Machine-learning estimates, not calculations

Calculations on the Hf2S(10-12) [P63/mmc]/Ti5Se4(110) [I4/m] interface with ML-predicted r2SCAN+rVV10 yield a W_sep of 2.18 J/m2. With ML-predicted r2SCAN+rVV10, we obtain for the TlI(010) [Cmcm]/MgSb2O6(101) [P42/mnm] interface a W_sep of 0.51 J/m2. With ML-predicted r2SCAN+rVV10, we obtain for the TiB(101) [Pnma]/Sm(0001) [P63/mmc] interface a W_sep of 3.09 J/m2. With ML-predicted r2SCAN+rVV10, we obtain for the Ga2AsP(001) [P-4m2] [zincblende (100)]/AlP(110) [F-43m] interface a W_sep of 1.24 J/m2. With ML-predicted r2SCAN+rVV10, we obtain for the PtTe(0001) [R-3m]/ThNi2(10-11) [P6/mmm] interface a W_sep of 1.72 J/m2. Calculations on P63/mmc Re(10-10) on Pm-3m TmIn3(110) with ML-predicted r2SCAN+rVV10 yield a W_sep of 3.24 J/m2. Calculations on P21/m TaS3(10-2) on P2/c ZnWO4(010) with ML-predicted r2SCAN+rVV10 (remark: this method failed a lab check: work of separation) yield a W_sep of 0.34 J/m2. Calculations on the Cr3C(010) [Pnma]/LaRu2(111) [Fd-3m] interface with ML-predicted r2SCAN+rVV10 yield a W_sep of 3.77 J/m2. Calculations on the WB(001) [I41/amd]/Cu3AsS4(110) [Pmn21] interface with ML-predicted r2SCAN+rVV10 (remark: this method failed a lab check: work of separation) yield a W_sep of 1.7 J/m2. With ML-predicted r2SCAN+rVV10, we obtain for the Li(100) [Im-3m]/BaI2(101) [Pnma] interface (remark: this method failed a lab check: work of separation) a W_sep of 0.49 J/m2. Calculations on the VIr3(110) [Pm-3m]/Ti2AlC(0001) [P63/mmc] interface with ML-predicted r2SCAN+rVV10 yield a W_sep of 6.03 J/m2. With ML-predicted r2SCAN+rVV10, we obtain for the IrF3(0001) [R-3c]/Ba3V2O8(0001) [R-3m] interface a W_sep of 1.49 J/m2.